crystal  symmetry  system  method  remark  result
Cu2S  P43212  interstitial Li, in the growth that favours it most  ML-r2SCAN with HSE06 band edges  further charges may be stable  formation energy for E<sub>F</sub> in the middle of the band gap 1.42 eV
MnCo<sub>3</sub>Ga<sub>4</sub>  Pm  -  ML-r2SCAN, quasi-harmonic to first order  -  average linear CTE at 300 K (r2SCAN) 15.0 ppm/K